Approximate values from a learned model for known or invented materials.

ML-r²SCAN with HSE06's shift gives amorphous Y76Cu24 oxide (remark: a learned potential made the glass; this method failed a lab check) a predicted Tauc gap of 4.04 eV.
ML-r²SCAN with HSE06's shift predicts that amorphous Ge62Se38 (remark: a learned potential made the glass; this method failed a lab check) has a predicted Tauc gap of 0.55 eV.
ML-r²SCAN with HSE06's shift gives Ge₀.₄₁Sb₀.₁₉Te₀.₂₃Se₀.₁₇ glass (remark: a learned potential made the glass; this method failed a lab check) a predicted Tauc gap of 0.42 eV.
ML-r²SCAN with HSE06's shift predicts that Si₀.₇₂Ga₀.₁₇Nb₀.₁₁O₁.₉₇ glass (remark: a learned potential made the glass; this method failed a lab check) has a predicted Tauc gap of 4.87 eV.
ML-r²SCAN with HSE06's shift gives amorphous Mo55Al24La16B5 oxynitride with 45% N (remark: a learned potential made the glass; this method failed a lab check) a predicted Tauc gap of 3.19 eV.
ML-r²SCAN with HSE06's shift predicts that In₀.₈₈Al₀.₀₆P₀.₀₆O₁.₅₆ glass (remark: a learned potential made the glass; this method failed a lab check) has a predicted Tauc gap of 2.28 eV.
ML-r²SCAN with HSE06's shift gives Ta₀.₈₉W₀.₁₁O₂.₅₅₅ glass (remark: a learned potential made the glass; this method failed a lab check) a predicted Tauc gap of 4.37 eV.
ML-r²SCAN with HSE06's shift predicts that Ti₀.₅₅Mg₀.₂₁Si₀.₁₃Al₀.₁₁O₁.₇₃₅ glass (remark: a learned potential made the glass; this method failed a lab check) has a predicted Tauc gap of 4.27 eV.
ML-r²SCAN with HSE06's shift gives Hf₀.₈₄Si₀.₀₉Bi₀.₀₇O₁.₉₆₅ glass (remark: a learned potential made the glass; this method failed a lab check) a predicted Tauc gap of 4.85 eV.
ML-r²SCAN with HSE06's shift predicts that Mg₀.₆₆Hf₀.₂₇Al₀.₀₇O₁.₃₀₅ glass (remark: a learned potential made the glass; this method failed a lab check) has a predicted Tauc gap of 5.27 eV.
ML-r²SCAN with HSE06's shift gives Ta₀.₆₅W₀.₃₅O₂.₆₇₅ glass (remark: a learned potential made the glass; this method failed a lab check) a predicted Tauc gap of 4.15 eV.
ML-r²SCAN with HSE06's shift gives Si₀.₉₂Sr₀.₀₄Ge₀.₀₄O₁.₉₆ glass (remark: a learned potential made the glass; this method failed a lab check) a predicted Tauc gap of 6.69 eV.